CaSnO3 (Cmm2) | ML-r²SCAN | density-of-states mass m$_d$* for holes: 8 mₑ